Estimates, from a fitted model

ML-estimated volume per atom [Å³/atom]:
InBa3S4Br | 28.7
CoRb3Br5 | 34.9
Fe5BaAs3 | 16.56
InSeS2Cl5O2 | 25.3
Ni2KAlO3Br2 | 19.24
Nd4ScAsS9 | 22.1
Ru2Ba6N6O | 21.2
AsSeCl2F6 | 18.69
monoclinic Ag5S2I [P21/c] | 21.9
Cu3Ti4H9N7 | 9.04
B2H4O6SeN2Cl6 | 15.75
CaLiSb3O9 | 11.63
YAs0.15Sb0.85 | 28.5
Bi2KSb3O11 | 13.55
Sb2H10Ta4Cl8O3 | 17.10
Pr25Ni49P33 | 15.71